Learned estimates of DFT results for known or invented materials.

ML-r2SCAN with HSE06's shift run on glassy Ge21In18S12Se49 (remark: a learned potential made the glass; this method failed a lab check) finished: predicted Tauc band gap = 1.46 eV
ML-r2SCAN with HSE06's shift run on amorphous Ca64Fe23Y13 oxynitride with 55% N (remark: a learned potential made the glass; this method failed a lab check) finished: predicted Tauc band gap = 2.94 eV
ML-r2SCAN with HSE06's shift run on glassy Ga20Sb28Te52 (remark: a learned potential made the glass; this method failed a lab check) finished: predicted Tauc band gap = 0.69 eV
ML-r2SCAN with HSE06's shift run on glassy Ge72Nb12Se16 (remark: a learned potential made the glass; this method failed a lab check) finished: predicted Tauc band gap = 0.72 eV
ML-r2SCAN with HSE06's shift run on amorphous Si57Cu24Al19 oxide (remark: a learned potential made the glass; this method failed a lab check) finished: predicted Tauc band gap = 4.59 eV
ML-r2SCAN with HSE06's shift run on glassy Ga0.48Ge0.3Zn0.22O1.54 (remark: a learned potential made the glass; this method failed a lab check) finished: predicted Tauc band gap = 3.36 eV
ML-r2SCAN with HSE06's shift run on glassy Ta0.58Ga0.34Al0.08O2.08 (remark: a learned potential made the glass; this method failed a lab check) finished: predicted Tauc band gap = 4.86 eV
ML-r2SCAN with HSE06's shift run on glassy Sb21Se22Si19Te38 (remark: a learned potential made the glass; this method failed a lab check) finished: predicted Tauc band gap = 1.19 eV